Values estimated by a neural network for materials that may not exist.

| Formula | Space group | Theory | m* of holes parallel to the (001) plane [m_e] |
|---|---|---|---|
| barium magnesium oxide (BaMgO2) | R-3m, rhombohedral | ML-r²SCAN | 1.82 |
| lanthanum rhenium oxide (La2ReO5) | I4/m, tetragonal | ML-r²SCAN | 12.5 |
| RbSc3In2Br4Cl8 | R3, rhombohedral | ML-r2SCAN+rVV10 | 3.5 |
| CeSeBr | P4/nmm, tetragonal | ML-r2SCAN+rVV10 | 10.8 |
| ordered Sr0.8Ca0.2ZrO3 | P4/m, tetragonal | ML-r²SCAN | 3.04 |
| TaF5 (tantalum pentafluoride) | I4/m, tetragonal | ML-r2SCAN+rVV10 | 16.6 |
| ordered Mg0.5Cd0.5Se | I-42d, tetragonal | ML-r2SCAN+rVV10 | 1.06 |
| rubidium rhenium hydride (Rb3ReH8) | I-42m, tetragonal | ML-r²SCAN | 12.4 |